# Estimates from a network trained on simulations for known or invented materials

formula	symmetry	theory	E_surf [J/m²]
tetragonal ordered Mg0.5Zn0.5BeS2(110) surface	I-4	ML-r2SCAN	0.64
tetragonal Al4Au4Ca(100) surface	P42/nmc	ML-r2SCAN	1.01
rhombohedral CaSb2Ti(01-15) surface	R-3m	ML-r2SCAN+rVV10	0.75
monoclinic Si15Zr8(010) surface	P21/m	ML-PBEsol	1.79